Values estimated by a neural network for materials that may not exist

RbSnIO6 in P6322 | ML-r²SCAN | electronic permittivity: 2.88
Ca2MgSeS2 in P3m1 | ML-HSE06 | electronic permittivity: 4.83